1. CsHf5Zr2N8 in R-3m: ML-DFT-r2SCAN reflectance at 650 nm 74 %
2. BaPd3As2 in P6mm: ML-DFT-r2SCAN VLT (10 nm film) 41 %
3. Rb6CaCd3Co2F18 in P-1: ML-DFT-r2SCAN E(VB) − E(VB−1) 0.01 eV
4. potassium fluoride (KF) in Fm-3m: ML-DFT-r2SCAN F_vib(298 K) -20 meV/atom
5. Ca2BiI in C2/c: ML-r2SCAN+rVV10 C33 47 GPa
6. Ba2Rh2As2N in P-1: ML-DFT-r2SCAN Debye characteristic temperature 251 K
7. EuGd2Sn3F15 in C2: ML-r2SCAN + SOC spin-orbit-induced spin splitting in the valence band 1.5 meV
8. Nb6Mo in C2/m: ML-DFT-r2SCAN density of states at the Fermi level 1.2 per eV per atom
9. amorphous Si53Ca37B10 oxynitride with 85% N: ML-r2SCAN+rVV10 (remark: a learned potential made the glass) average bond length 2.08 Å
10. SrZnOS in Pca21, (100) surface, from the bulk band edges: ML-DFT-r2SCAN EA 2.3 eV
11. Mg6Pd5Al in Immm: ML-DFT-r2SCAN optical dielectric constant (real part, 633 nm) -11
12. FrIF6 in R-3: ML-r2SCAN shifted to the HSE06 gap + SOC optical absorption coefficient for vertical transitions at a wavelength of 589 nm 0 per μm
13. Ba15RuO17 in Pmm2: ML-r2SCAN+rVV10 bulk modulus −V(∂P/∂V) 70 GPa
14. SrRh2(Sb2O7)2 in P-1: ML-DFT-r2SCAN specific heat capacity at constant volume c_V (T = 298 K) 0.39 J/g·K
15. Sr2InTaO6 in C2/m, Y substituting for Sr, growth conditions giving the lowest defect formation energy: ML-r2SCAN with HSE06 band edges (remark: further charges may be stable) defect formation energy of the -1 charge state for E_F at the valence band edge 7.7 eV
16. MgZn11CuPd11 in P-62m: ML-DFT-r2SCAN transport spin polarization 21 %